Machine-learning estimates, not calculations

Crystal  Method  Remark  Work of separation [J m⁻²]
cubic GaN(110)/PbSe(100) interface  ML-predicted r2SCAN+rVV10  -  0.7
Pm-3m HfRu(110) on Fm-3m NaI(110)  ML-predicted r2SCAN+rVV10  this method failed a lab check: work of separation  0.83
Mo₃Ga(110)/Os(0001) interface  ML-predicted r2SCAN+rVV10  -  5.18
ZnCN₂(100)/cubic GeTe(100) interface  ML-predicted r2SCAN+rVV10  -  0.35
NbRh₃(100)/Hf₃Ge₂(110) interface  ML-predicted r2SCAN+rVV10  -  4.97
P63/mmc Lu(10-11) on P63/mmc PdTe(10-11)  ML-predicted r2SCAN+rVV10  -  3.44
PtSn(101̄0)/ScGe(010) interface  ML-predicted r2SCAN+rVV10  -  1.94
Mg₄Nb₂O₉(0001)/CsO(010) interface  ML-predicted r2SCAN+rVV10  -  1.19
CaCN₂(011̄2)/Sr₂TiO₄(001) interface  ML-predicted r2SCAN+rVV10  -  0.55
Pm-3m BaNbO3(110) on P63mc ZnO(11-20)  ML-predicted r2SCAN+rVV10  this method failed a lab check: work of separation  1.53
Au(100)/Ba₃As₂O₈(0001) interface  ML-predicted r2SCAN+rVV10  this method failed a lab check: work of separation  0.48
SrHg(100)/Gd₂BiO₂(101) interface  ML-predicted r2SCAN+rVV10  -  1.58
Rh(001) deposited on Mo-terminated CuAl2-type Mo₂B(001)  ML-predicted r2SCAN+rVV10  this method has passed no lab check, and failed one on pairs that react  6.13
P63mc MoN(10-10) on F-43m AlAs(110)  ML-predicted r2SCAN+rVV10  this method failed a lab check: work of separation  2.34
Pm-3m MgAg(110) on Pnnm OsSb2(110)  ML-predicted r2SCAN+rVV10  this method failed a lab check: work of separation  1.59
IrGe(011)/BiOF(001) interface  ML-predicted r2SCAN+rVV10  this method failed a lab check: work of separation  0.73
CsAgO(110)/CsF(100) interface  ML-predicted r2SCAN+rVV10  -  0.23
NbGa₃(112)/Ag(100) interface  ML-predicted r2SCAN+rVV10  -  2.12
Fd-3m ZnRh2O4(100) on Fm-3m NaCl(100)  ML-predicted r2SCAN+rVV10  -  0.69
PtSn(101̄1)/SrGd₂O₄(100) interface  ML-predicted r2SCAN+rVV10  this method failed a lab check: work of separation  1.06
I4/mcm Ta5Si3(110) on I4/mcm CuAl2(211)  ML-predicted r2SCAN+rVV10  -  3.94
CoAl(110) on Y-ended YB2(0001) (aluminium diboride structure)  ML-predicted r2SCAN+rVV10  this method has passed no lab check, and failed one on pairs that react  3.12
C2/c Pd5B2(100) on Cmc21 WP2(010)  ML-predicted r2SCAN+rVV10  -  2.64
Co(0001) deposited on ζ-Fe2N-type Mo₂C(111)  ML-predicted r2SCAN+rVV10  this method has passed no lab check, and failed one on pairs that react  3.59